{"formula": "MoIn3B4", "sg": "Pm, No. 6", "xc": "ML-r²SCAN", "elastic constant C11 [GPa]": 224}
{"formula": "K3Ca3AlAs4", "sg": "R-3, No. 148", "xc": "ML-r2SCAN+rVV10", "elastic constant C11 [GPa]": 55}
{"formula": "alpha-ThSi2-type YbSi2", "xc": "ML-r²SCAN", "elastic constant C11 [GPa]": 124}
{"formula": "GeB6Ga4", "sg": "P-6m2, No. 187", "xc": "ML-r²SCAN", "elastic constant C11 [GPa]": 291}
{"formula": "Ca3InN3", "sg": "Pnma, No. 62", "xc": "ML-r²SCAN", "elastic constant C11 [GPa]": 159}
{"formula": "Ca5Sc10Ti2In18Mo", "sg": "P4/nmm", "xc": "ML-r²SCAN", "elastic constant C11 [GPa]": 108}
{"formula": "CdNpS4", "sg": "P2/c, No. 13", "xc": "ML-r²SCAN", "elastic constant C11 [GPa]": 87}
{"formula": "CsPrMo2O8", "sg": "Pccm, No. 49", "xc": "ML-r²SCAN", "elastic constant C11 [GPa]": 49}